{"compound": "Pb3Ga3SbGe2O14", "space_group": "P321", "method": "ML-r²SCAN shifted to the HSE06 gap", "predicted onset above band gap [eV]": 0.50}
{"compound": "C11H10HgN2O5", "space_group": "P-1, #2", "method": "ML-r²SCAN+rVV10 shifted to the HSE06 gap", "predicted onset above band gap [eV]": 0.09}